Approximate values from a learned model for possibly hypothetical materials

Calculations on ScTc₂ in P6₃/mmc with ML-r²SCAN yield an unscreened plasma frequency of 4.07 eV.

Calculations on Y₆Hf₄Zr₂Pd₉Rh₃ in P3m1 with ML-r²SCAN yield an unscreened plasma frequency of 2.80 eV.

With ML-r²SCAN, we obtain for SrPt₂Al₂ in I4/mmm an unscreened plasma frequency of 5.75 eV.

With ML-r²SCAN, we obtain for Ba3Ir2Ag4 in C2/m an unscreened plasma frequency of 2.56 eV.